a-Zr22.1Ga13.5O64.4
functional: ML-r2SCAN+rVV10
remark: a learned potential made the glass
elastic modulus (E): 130 GPa

amorphous Hf39Al29W17Si15 oxide
functional: ML-r2SCAN+rVV10
remark: a learned potential made the glass
elastic modulus (E): 96 GPa